Estimated by a model fitted to DFT

According to ML-predicted HSE06, the Be_Hf-Ti_Hf pair in polar orthorhombic HfO2 in Pca21 (remark: shallow levels aren't counted) has a E(+1/0) − E_VBM of 0.85 eV. According to surrogate HSE06, Te on C's site next to a vacancy of C in 3C-SiC in F-43m (remark: shallow levels aren't counted) has a +4/+2 level, VBM-referenced of 0.62 eV.